# ML estimates for possibly hypothetical materials

* Cs2[B(OH)4]Br in P4/nmm: ML-r2SCAN+rVV10 shear modulus G 11.3 GPa
* titanium nitride (110) contact to gallium(II) sulfide monolayer: ML-r2SCAN+rVV10 work of adhesion W_adh for rigid separation 1.87 J/m2
* β-Ga1.5Al0.5O3/β-Al1.25In0.25Ga0.5O3 heterojunction grown on β-Al0.25Ga1.75O3(010): an ML model of a dielectric-dependent hybrid + SOC (remark: this method failed a lab check) valence band discontinuity ΔE_v (positive if higher in the first layer) 0.21 eV
* AlLiSi(10-10) surface in P63/mmc, #194: ML-DFT-PBEsol surface energy σ 0.72 J/m2
* La5N4Cl in I4/m, (310) surface: ML-r2SCAN+rVV10 surface energy σ 0.83 J/m2
* AgCaSb in F-43m, #216: ML-r2SCAN+rVV10 average electron effective mass 0.41 mₑ
* Co3Er4NO10P in Pnma, #62: ML-r2SCAN+U (remark: 4f levels left out) predicted E_g 1.88 eV
* MgO6RhTa in P63/m, #176: ML-r2SCAN+U Drude plasma energy ħΩ_p 0.80 eV
* FO2RbSe in C2/c, #15: ML-DFT-r2SCAN predicted E_g 4.21 eV
* Au2Ca4LaO15Sr2Ta in R3, #146: ML-DFT-HSE06 ion-clamped dielectric constant 4.33
* arsenic(0001) contact to tin monoxide monolayer: ML-r2SCAN+rVV10 work of adhesion W_adh for rigid separation 0.22 J/m2
* Cs3KNa8Sc4O12 in C2, (10-1) surface, from the bulk band edges: ML-DFT-HSE06 ionization energy 3.81 eV
* NbRe2O2 in I4/mmm: ML-DFT-PBEsol compression modulus 281 GPa
* monolayer SnSe on Sn(101): ML-r2SCAN+rVV10 work of adhesion W_adh for rigid separation 0.54 J/m2
* Cr2FeMg12MnO16 in P3m1, #156: ML-r2SCAN+U ΔE_f -2.74 eV per atom
* Ca8CuPd2 in C2/m, #12: ML-r2SCAN+rVV10 Drude plasma energy ħΩ_p 2.89 eV
* MnO4Sb2 in P42/m, #84: ML-r2SCAN+U and PBEsol+U ion-clamped dielectric constant 4.69
* Fd-3m TiW(111) [bcc (111)] on F-43m GaAs(111)B: ML-r2SCAN+rVV10 (remark: this method failed a lab check) ideal work of separation 3.93 J/m2
* amorphous (La2O3)0.524(SiO2)0.387(B2O3)0.089: ML-r2SCAN+rVV10 (remark: a learned potential made the glass) ρ 5.29 g/cm³
* Al2GaP3(110) surface in Cmc21, #36: ML-DFT-r2SCAN ionization energy 5.92 eV
* KTaO3/CaZr0.5Ge0.5O3 on SrGeO3(001): an ML model of a dielectric-dependent hybrid + SOC (remark: this method failed a lab check) conduction band discontinuity ΔE_c (positive if higher in the second layer) 2.64 eV
* Ir2VZr in Fm-3m, #225, neutral vacant vanadium site, at the V-rich extreme: ML-DFT-r2SCAN formation enthalpy 0.94 eV
* ruthenium(10-11) contact to tin monosulfide monolayer: ML-r2SCAN+rVV10 with HSE06 band edges (remark: this method failed a lab check) E_c − E_F at the interface 0.66 eV
* amorphous Ge52Te23Se25 (at.%): ML-DFT-r2SCAN (remark: a learned potential made the glass) zero-frequency dielectric constant 26.4
* CsGaTi2O6 in Pna21: ML-r2SCAN+rVV10 compression modulus 57 GPa
* Ga0.9375Al0.0625Sb/Al0.375In0.625P heterojunction grown on In0.3125Ga0.6875Sb(001): ML-HSE06 + SOC (remark: this method failed a lab check) conduction band discontinuity ΔE_c (positive if higher in the second layer) -0.08 eV
* FO31Si7TlZn16 in Pm, #6: ML-PBE0 predicted E_g 4.45 eV
* amorphous (SiO2)0.876(La2O3)0.124: ML-DFT-HSE06 (remark: a learned potential made the glass) predicted electronic band gap taking tail states into account 5.83 eV
* C6H7ClO3 in P-1, neutral O vacancy, O-rich: ML-DFT-r2SCAN formation enthalpy 2.08 eV
* B8Cu16Ga7PSe31Sn in P1, #1: ML-r2SCANh predicted E_g 1.31 eV
* AsGa3Ge2Mo3(100) surface in C2, #5: ML-r2SCAN+rVV10 workfunction 4.51 eV
* Ca5Mg12S2Te17Zn2 in C2/m, #12: ML-DFT-r2SCAN ion-clamped dielectric constant 6.49